Estimates for ideal, clean interfaces

Compound	Functional	Remark	Work of separation [J/m²]
β-Zr2N2S(0001) on an orthorhombic AlGaN2(100) [wurtzite (11-20)] substrate	ML-predicted r²SCAN+rVV10	-	2.05
orthorhombic Te2SO7(110) on an orthorhombic magnesium tetraboride (001) substrate	ML-predicted r²SCAN+rVV10	-	1.95
trigonal SrMg2Bi2(10-11) on a scheelite-type hafnium germanate (103) substrate	ML-predicted r²SCAN+rVV10	-	1.84
Pm-3n Mo3Ga(110) on P63mc AlN(11-20)	ML-predicted r²SCAN+rVV10	this method failed a lab check: work of separation	2.87
CsCl-type SmRh(111) on a tetragonal TiGa3(101) substrate	ML-predicted r²SCAN+rVV10	-	3.46
zinc oxide (10−10) covered by sodium(110)	ML-predicted r²SCAN+rVV10	this method failed a lab check: a work of adhesion's change between two substrates	0.91
Pnma BiCuS2(001) on Pnma SnS(100)	ML-predicted r²SCAN+rVV10	-	0.37
Cd(0001) on LaAlO3(10−10) (rhombohedral perovskite structure)	ML-predicted r²SCAN+rVV10	this method failed a lab check: a work of adhesion's change between two substrates	0.51
cubic HfRu(111) on a cubic SrMg(111) substrate	ML-predicted r²SCAN+rVV10	-	2.98
I4/m Hf5Te4(110) on Pm-3n Nb3Te(100)	ML-predicted r²SCAN+rVV10	-	1.87
Fm-3m SnF3(111) on Imma MgB7(001)	ML-predicted r²SCAN+rVV10	-	1.72
P-6m2 WC(10-10) on Cmcm Ta3N5(023)	ML-predicted r²SCAN+rVV10	this method failed a lab check: work of separation	2.24
hexagonal molybdenum disulfide (0001) on a cubic indium arsenide (111)A substrate	ML-predicted r²SCAN+rVV10	-	0.3
Pnma ScAlO3(100) on F-43m BeS(100)	ML-predicted r²SCAN+rVV10	-	1.63
F-43m BeTe(110) on Fm-3m Rb2Se(110)	ML-predicted r²SCAN+rVV10	-	0.58
Fm-3m PaAs(100) on F-43m AlSb(110)	ML-predicted r²SCAN+rVV10	this method failed a lab check: work of separation	0.83
Pm-3m TbZn(111) on Fm-3m Li2O(111)	ML-predicted r²SCAN+rVV10	this method failed a lab check: work of separation	0.85
cubic scandium monoselenide (100) on a cubic LaMg2(100) substrate	ML-predicted r²SCAN+rVV10	-	1.04
cubic cadmium sulfide (100) on a cubic barium oxide (100) substrate	ML-predicted r²SCAN+rVV10	-	0.8
cubic lutetium titanate (100) on a hexagonal beryllium oxide (11-20) substrate	ML-predicted r²SCAN+rVV10	-	0.97
hexagonal manganese arsenide (10-10) on a cubic zinc selenide (110) substrate	ML-predicted r²SCAN+rVV10	this method failed a lab check: work of separation	0.42
tetragonal Ir3Si(101) on an α-Ti3AlC2(0001) substrate	ML-predicted r²SCAN+rVV10	-	6.24
bcc sodium(111) on a rhombohedral boron subphosphide (01-12) substrate	ML-predicted r²SCAN+rVV10	this method failed a lab check: work of separation	1.2
tetragonal barium titanate (100) on a rhombohedral calcium uranate (01-12) substrate	ML-predicted r²SCAN+rVV10	-	1.01